These calculated values have been blurred a little, so none is exact

wurtzite AlN, Sc_Al-V_N pair; approximate HSE06; complex binding energy, Sc_Al(0) + v_N(0) → Sc_Al–v_N(0): 1.05 eV
3C-SiC, complex of a B_Si substitution and oxygen replacing a carbon atom; approximate HSE06; binding energy at E_F = the valence band's top: 1.99 eV
SiGe, ordered as zinc blende (the real alloy is random), P_Si-F_i pair; approximate HSE06 (remark: P_Si(+1) can rearrange into a lower defect; F_i can rearrange into a lower defect); binding energy for E_F pinned at the conduction band's bottom: -0.09 eV
monoclinic HfO2, interstitial Cu atom paired with the N_O substitutional defect at nearest-neighbour distance; approximate HSE06; neutral complex dissociation energy: 3.62 eV
silicon, single Te atom replacing Si in the first coordination shell of Zn at a site normally held by Si; approximate HSE06; binding energy in the neutral charge state: 2.8 eV
monoclinic ZrO2, F on O's site next to a vacancy of O; approximate HSE06; complex binding energy for total charge +1: 0.26 eV